Properties predicted by machine learning for possibly hypothetical materials (not simulated directly).

When a-Ge₁₄Sb₆₄Se₆S₁₆ is calculated with ML-r2SCAN+rVV10 (remark: a learned potential made the glass), the dens. is 5.48 g/cm3. We ran ML-r2SCAN+rVV10 on P42/mnm SnO2(110) on Pnma Ca2Si(011) (remark: this method failed a lab check) and found that its work of separation is 2.45 J/m². When VB₂W₂N₄ (R3̄m) is calculated with ML-r2SCAN+rVV10, the modulus of rigidity (G) is 234 GPa. We ran ML-r2SCAN with HSE06 band edges on niobium at the hafnium position in Hf₂N₂Se (P6₃/mmc) (remark: further charges may be stable) and found that its transition level ε(+/0) measured from the VBM is 1.39 eV.